Estimates from a network trained on simulations for materials that may not exist (not first-principles results)

Calculations on Au2GaZr2 (space group Cm) with ML-r2SCAN meta-GGA yield an absorptive part of the interband relative permittivity at 0.75 eV of 41.2.